A fitted model's guesses for real and hypothetical materials (not calculations):

[an ML model of a dielectric-dependent hybrid + spin-orbit coupling] SrZrO3/PbHfO3 (substrate: LaScO3(001)) (remark: this method failed a lab check): valence band step from PbHfO3 to SrZrO3 = -1.30 eV
[an ML model of a dielectric-dependent hybrid + spin-orbit coupling] LaGaO3/LaAlO3 on KTaO3(001) (remark: this method failed a lab check): valence band step from LaAlO3 to LaGaO3 = -0.11 eV
[an ML model of a dielectric-dependent hybrid + spin-orbit coupling] LaScO3/AgNbO3 (substrate: SrTiO3(001)) (remark: this method failed a lab check): valence band step from AgNbO3 to LaScO3 = -0.83 eV
[an ML model of a dielectric-dependent hybrid + spin-orbit coupling] Na0.5K0.5TaO3/BaZrO3 (substrate: SrSnO3(001)) (remark: this method failed a lab check): valence band step from BaZrO3 to K0.5Na0.5TaO3 = 0.26 eV